Estimated by a model fitted to DFT

Task: estimate the ML-HSE06 result for a Cl interstitial defect complexed with a K interstitial defect in Si (remark: shallow levels aren't counted).
Answer: transition level below conduction band (+2/+1) 0.44 eV

Q: What does surrogate HSE06 give for W on Hf's site next to a vacancy of O in HfO2 (space group Pca21) (remark: shallow levels aren't counted)?
A: The transition level below conduction band (-3/-4) is 0.86 eV.

Task: estimate the ML-HSE06 result for a Re atom occupying a La lattice site complexed with a Ta atom occupying a La lattice site in hexagonal La₂O₃ (space group P3̄m1) (remark: shallow levels aren't counted).
Answer: transition level below conduction band (-1/-2) 0.63 eV

Task: estimate the surrogate HSE06 result for a B atom occupying a Ga lattice site complexed with a Sr atom occupying a Ga lattice site in GaN (remark: shallow levels aren't counted).
Answer: transition level below conduction band (+1/0) 2.9 eV

Q: What does estimated HSE06 give for Al on Ge's site next to N on Si's site in zinc-blende SiGe (space group F-43m) (an ordered alloy) (remark: shallow levels aren't counted)?
A: The transition level below conduction band (0/-1) is 0.31 eV.

Task: estimate the estimated HSE06 result for a Cl atom occupying an O lattice site complexed with a P atom occupying an Al lattice site in sapphire (Al₂O₃) (remark: shallow levels aren't counted).
Answer: transition level below conduction band (-1/-3) 1.22 eV

Task: estimate the ML-estimated HSE06 result for a La atom occupying a Ga lattice site complexed with a Cl interstitial defect in β-Ga₂O₃ (space group C2/m) (remark: shallow levels aren't counted).
Answer: transition level below conduction band (+2/+1) 3.84 eV

Task: estimate the estimated HSE06 result for a Ga atom occupying a N lattice site complexed with an O atom occupying a N lattice site in AlN (remark: shallow levels aren't counted).
Answer: transition level below conduction band (+2/+1) 3.86 eV